Estimates for ideal, clean interfaces

At the ML-r²SCAN+rVV10 level, I-42d CuBSe2 (101) covered by Pnma TlF3 (010) shows a separation work of 1.1 J/m².